junction between In0.25Al0.1875Ga0.5625As and GaAsP (50% P), strained to GaAs (001) / ML-HSE06 with spin–orbit coupling (remark: this method failed a lab check) / valence band offset of In0.25Al0.1875Ga0.5625As with respect to GaAs0.5P0.5 0.1 eV
La2HfN3 (space group P-3m1) / ML-r²SCAN / modulus of elasticity in shear 101 GPa